Properties predicted by machine learning for known or invented materials (not simulated directly)

compound	space group	functional	remark	result
monoclinic C₁₁H₁₇N₅O₅	C2	ML-DFT-r2SCAN	-	ΔE_f -0.3 eV/atom
Ag (110)/1L-WSSe (S side down) contact	-	ML-r2SCAN+rVV10	-	work per unit area to rigidly separate the interface 0.7 J/m²
CaLa2MgFe	P4/mmm	ML-DFT-r2SCAN	-	Drude plasma frequency 2.7 eV
Zr3Be2Zn2Si4N12	C2/m	ML-DFT-r2SCAN	-	ΔE_f -1.2 eV/atom
(1 1 0)-oriented monoclinic Cs₂Ge₂Se₃ surface	C2/m	ML-r2SCAN+rVV10	-	ionization energy 3.5 eV
Li4V2O7	P-3m1	ML-DFT-r2SCAN	-	high-frequency dielectric constant ε_∞ 3.3
(1 0 1̄)-oriented monoclinic As₃W₂ surface	P2₁/m	ML-DFT-r2SCAN	-	electron work function 4.9 eV
monolayer WSi2N4 on ZrC(100)	-	ML-r2SCAN+rVV10 with HSE06 band edges	this method failed a lab check	n-SBH 0.7 eV